Task: estimate the ML-r2SCAN+rVV10 result for a-WO0.406N1.73 (remark: a learned potential made the glass).
Answer: ΔEf -0.8 eV per atom

Task: estimate the ML-r²SCAN result for a-Fe59Si12B29 (at.%) (remark: a learned potential made the glass).
Answer: ΔEf -0.1 eV per atom

Task: estimate the ML-r2SCAN+rVV10 result for a-As30Sb9S61 (at.%) (remark: a learned potential made the glass).
Answer: ΔEf -0.1 eV per atom

Q: What does ML-r2SCAN+rVV10 give for amorphous Si27Ge31Se42 (remark: a learned potential made the glass)?
A: The ΔEf is -0.1 eV per atom.

Task: estimate the ML-r2SCAN+rVV10 result for a-Ge0.7Nb0.3O0.819N0.887 (remark: a learned potential made the glass).
Answer: ΔEf -1.3 eV per atom

Task: estimate the ML-r²SCAN result for Bi39Co35Fe26 amorphous alloy (at.%) (remark: a learned potential made the glass).
Answer: ΔEf 0.2 eV per atom

Task: estimate the ML-r2SCAN+rVV10 result for amorphous W52Co48 oxynitride with 45% N (remark: a learned potential made the glass).
Answer: ΔEf -1.3 eV per atom

Task: estimate the ML-r2SCAN+rVV10 result for a-Si35H28C19N18 (mass density 1.949 g cm⁻³) (remark: a learned potential made the glass).
Answer: ΔEf -0.3 eV per atom

Task: estimate the ML-r2SCAN+rVV10 result for amorphous Ti44Nb29Al14La13 oxide (remark: a learned potential made the glass).
Answer: ΔEf -3.2 eV per atom

Q: What does ML-r2SCAN+rVV10 give for a-(TeO2)0.742(Al2O3)0.258 (remark: a learned potential made the glass)?
A: The ΔEf is -1.8 eV per atom.

Task: estimate the ML-r2SCAN+rVV10 result for a-Si0.61Hf0.21Ba0.18O0.576N0.829 (remark: a learned potential made the glass).
Answer: ΔEf -2.0 eV per atom

Task: estimate the ML-r2SCAN+rVV10 result for amorphous Ti51Al49 oxide (remark: a learned potential made the glass).
Answer: ΔEf -3.3 eV per atom

Q: What does ML-r2SCAN+rVV10 give for a-(Ga2O3)0.473(SnO2)0.357(Al2O3)0.078(TeO2)0.093 (remark: a learned potential made the glass)?
A: The ΔEf is -2.0 eV per atom.

Q: What does ML-r²SCAN give for Ni71Co16Si6B7 amorphous alloy (at.%) (remark: a learned potential made the glass)?
A: The ΔEf is 0.0 eV per atom.

Q: What does ML-r2SCAN+rVV10 give for a-(P2O5)0.333(ZrO2)0.667 (remark: a learned potential made the glass)?
A: The ΔEf is -3.0 eV per atom.

Q: What does ML-r2SCAN+rVV10 give for a-Bi28Sb24Te48 (at.%) (remark: a learned potential made the glass)?
A: The ΔEf is -0.1 eV per atom.

Task: estimate the ML-r2SCAN+rVV10 result for a-In2O3-SnO2-Ta2O5-Ga2O3 (18.2 mol% SnO2, 8.2 mol% Ta2O5 and 2.7 mol% Ga2O3, balance In2O3) (remark: a learned potential made the glass).
Answer: ΔEf -1.9 eV per atom

Q: What does ML-r2SCAN+rVV10 give for a-(ZrO2)0.911(Al2O3)0.047(TiO2)0.042 (remark: a learned potential made the glass)?
A: The ΔEf is -3.6 eV per atom.

Task: estimate the ML-r²SCAN result for amorphous Fe86B7Ni7 (remark: a learned potential made the glass).
Answer: ΔEf 0.1 eV per atom

Task: estimate the ML-r2SCAN+rVV10 result for a-B64H24N12 (mass density 1.968 g cm⁻³) (remark: a learned potential made the glass).
Answer: ΔEf -0.1 eV per atom

Q: What does ML-r2SCAN+rVV10 give for a-(SnO2)0.649(Ta2O5)0.23(Y2O3)0.122 (remark: a learned potential made the glass)?
A: The ΔEf is -2.6 eV per atom.

Q: What does ML-r2SCAN+rVV10 give for a-(SiO2)0.491(B2O3)0.198(CaO)0.311 (remark: a learned potential made the glass)?
A: The ΔEf is -3.0 eV per atom.

Q: What does ML-r²SCAN give for Ti57Zr34Cu9 amorphous alloy (at.%) (remark: a learned potential made the glass)?
A: The ΔEf is 0.1 eV per atom.

Q: What does ML-r²SCAN give for amorphous Ta42Cu20Hf28Ti10 (remark: a learned potential made the glass)?
A: The ΔEf is 0.1 eV per atom.

Task: estimate the ML-r2SCAN+rVV10 result for a-Si0.68Sr0.23B0.09O1.255N0.314 (remark: a learned potential made the glass).
Answer: ΔEf -2.6 eV per atom

Q: What does ML-r2SCAN+rVV10 give for amorphous B79Al21 oxide (remark: a learned potential made the glass)?
A: The ΔEf is -2.7 eV per atom.

Task: estimate the ML-r2SCAN+rVV10 result for a-(ZrO2)0.65(SrO)0.25(SnO2)0.1 (remark: a learned potential made the glass).
Answer: ΔEf -3.4 eV per atom

Task: estimate the ML-r2SCAN+rVV10 result for amorphous Ir84La11W5 oxide (remark: a learned potential made the glass).
Answer: ΔEf -1.6 eV per atom

Task: estimate the ML-r2SCAN+rVV10 result for a-(Ta2O5)0.84(B2O3)0.16 (remark: a learned potential made the glass).
Answer: ΔEf -2.9 eV per atom

Q: What does ML-r²SCAN give for Ca62Ti29La9 amorphous alloy (at.%) (remark: a learned potential made the glass)?
A: The ΔEf is 0.2 eV per atom.

Task: estimate the ML-r2SCAN+rVV10 result for a-La0.69Zr0.31O1.352N0.202 (remark: a learned potential made the glass).
Answer: ΔEf -3.4 eV per atom

Q: What does ML-r2SCAN+rVV10 give for a-(SiO2)0.59(HfO2)0.41 (remark: a learned potential made the glass)?
A: The ΔEf is -3.2 eV per atom.